Machine-learning estimates for real and hypothetical materials

P-3m1 MgBr2(0001) on P3221 CaIr2P2(10-10) / ML-r²SCAN+rVV10 with HSE06 band edges / valence-band edge of MgBr$_{2}$ above that of CaIr$_{2}$P$_{2}$: -4.46 eV
Os$_{2}$Ga$_{9}$Zr$_{5}$Sm [Imm2] / ML-r²SCAN / bulk resistivity at room temperature: 100 μΩ cm
HfAlO$_{2}$ [P4/mmm] / ML-r²SCAN / bulk resistivity at room temperature: 21.0 μΩ cm
Y2MgSi2 [P4/mbm] / ML-r²SCAN / formation enthalpy: -0.77 eV/atom
tetragonal AcOBr(001)/tetragonal RuIn$_{3}$(001) stack / ML-r²SCAN+rVV10 (remark: this method failed a lab check) / work of separation per unit area: 0.33 J/m²
CdPrRbSe$_{3}$ [Cmcm] / ML-DD-r²SCANH with spin-orbit coupling (remark: 4f levels left out) / estimated bandgap: 3.41 eV
PtSn$_{4}$/CdTe(110) metal-semiconductor junction / ML-r²SCAN with HSE06 band edges (remark: this method failed a lab check) / n-type barrier height: 0.31 eV
SnZnCuNi [F$\bar{4}$3m] / ML-r²SCAN / intraband plasma frequency: 6.95 eV
TiCrZnTe$_{3}$S [P4$_{1}$] / ML-HSE06+D3 / estimated bandgap: 0.56 eV
Mg6Pt [Cmcm] / ML-GGA-PBEsol / shear modulus: 26.5 GPa
Co$_{7}$V$_{3}$ [P4/mmm] / ML-r²SCAN / shear modulus: 108 GPa
ordered In$_{0.5}$Ga$_{1.5}$SnSe$_{4}$ [C2/c] / ML-r²SCAN / m$_{h}$: 0.90 m0
amorphous Se-Te-Ga-In (19 at.% Te, 8 at.% Ga and 4 at.% In, balance Se) / ML-r²SCAN with HSE06's shift (remark: a learned potential made the glass; this method failed a lab check) / estimated Tauc-plot optical bandgap: 1.04 eV
BiSc3(BO3)4 [R3] / ML-r²SCAN / incompressibility: 150 GPa
amorphous Te-S-Sn-Al (24 at.% S, 12 at.% Sn and 5 at.% Al, balance Te) / ML-r²SCAN+rVV10 (remark: a learned potential made the glass) / Young's modulus E: 21.7 GPa
film of orthorhombic NiSi(011) on L-Mg$_{2}$NF(001) / ML-r²SCAN+rVV10 with HSE06 band edges (remark: this method failed a lab check) / n-type barrier height: 1.22 eV